Machine-learning estimates, not calculations

Within estimated r2SCAN+rVV10, the scandium trialuminide (110) (Pm-3m)/Mo3Te4(01-12) (R-3) interface is found to have an interface separation energy of 1.28 J/m². a film of cerium(001) on Al-terminated vanadium aluminum carbide (0001) was studied in estimated r2SCAN+rVV10 (remark: this method has passed no lab check, and failed one on pairs that react), where its work of interfacial separation per unit area equals 2.6 J/m². Within estimated r2SCAN+rVV10, the nickel antimonide (10-11) (P6_3/mmc)/silver aluminum telluride (103) (I-42d) interface (remark: this method failed a lab check: work of separation) is found to have an interface separation energy of 1.31 J/m². Within estimated r2SCAN+rVV10, Pnnm CaCl2(100) on P63/mmc LaSeF(10-10) is found to have an interface separation energy of 0.44 J/m². the zirconium nitride (100) (Fm-3m)/MgAu(111) (Pm-3m) interface was studied in estimated r2SCAN+rVV10, where its interface separation energy equals 1.58 J/m². Within estimated r2SCAN+rVV10, the YCu5(10-10) (P6/mmm)/SrSn(001) (Cmcm) interface is found to have an interface separation energy of 1.64 J/m². Within estimated r2SCAN+rVV10, a film of beryllium(0001) on dinickel silicide (100) (remark: this method has passed no lab check, and failed one on pairs that react) is found to have a work of interfacial separation per unit area of 3.19 J/m². Within estimated r2SCAN+rVV10, the scandium dodecaboride (110) (Fm-3m)/hafnium diboride (10-11) (P6/mmm) interface is found to have an interface separation energy of 3.89 J/m². the platinum dioxide (100) (Pnnm)/rubidium auride (110) (Pm-3m) interface was studied in estimated r2SCAN+rVV10, where its interface separation energy equals 1.44 J/m². the cadmium sulfide (111)B (F-43m)/Li2CeP2(0001) (P-3m1) interface was studied in estimated r2SCAN+rVV10, where its interface separation energy equals 1.08 J/m². Within estimated r2SCAN+rVV10, P63/mmc Re(10-11) on P-3m1 PtSe2(0001) is found to have an interface separation energy of 2.09 J/m². the BaAg5(11-21) (P6/mmm)/lead(100) (Fm-3m) interface was studied in estimated r2SCAN+rVV10, where its interface separation energy equals 1.25 J/m². Within estimated r2SCAN+rVV10, the strontium(0001) (P6_3/mmc)/titanium carbide (100) (Fm-3m) interface is found to have an interface separation energy of 1.59 J/m². Within estimated r2SCAN+rVV10, the Cu2CdSiTe4(110) (I-42m)/RbYS2(10-14) (R-3m) interface is found to have an interface separation energy of 0.44 J/m². the Pt3Si(10-1) (C2/m)/BaAu2P4(001) (Fddd) interface was studied in estimated r2SCAN+rVV10 (remark: this method failed a lab check: work of separation), where its interface separation energy equals 1.91 J/m². Within estimated r2SCAN+rVV10, the NbGa3(112) (I4/mmm)/LiPb(11-20) (R-3m) interface is found to have an interface separation energy of 1.53 J/m². R-3m B6As(01-12) on R-3m AgScO2(0001) was studied in estimated r2SCAN+rVV10, where its interface separation energy equals 1.72 J/m². Within estimated r2SCAN+rVV10, P63/mmc WB2(0001) on P4/mmm FePt(101) is found to have an interface separation energy of 4.98 J/m². Within estimated r2SCAN+rVV10, the HfSiS(001) (P4/nmm)/TbMg(110) (Pm-3m) interface is found to have an interface separation energy of 1.46 J/m².